Estimates, from a fitted model

Each compound, then its ML-estimated E_g [eV]
K₃WO₄F 5.05
praseodymium tin selenide Pr₂SnSe₅ 0.84
CI₀.₈₅Br₀.₁₅N 4.76
Ca₀.₀₈Ba₇.₉₂Al₂IrO₁₄ 0.93
PPb₂Se 0.33
IrPbClO₂ 1.79
strontium zirconium nitride SrZr₆N₈ [Imm2, no. 44] 1.78
Cu₃VS₂Te₂ 0.87
potassium aluminum arsenide K₆AlAs₃ 0.99
Cs₆MnGaSiSb₅ 0.95
K4ZnMo3O12 4.01
CuAgHgGeSe₄ 0.77
Li₂Y₆Zn₃Se₄O₂₁ 4.57
Ga₂CCl₈ 5.60
B₀.₈C₀.₂N 5.58
ytterbium praseodymium cadmium oxide Yb₂Pr₂CdO₇ 3.60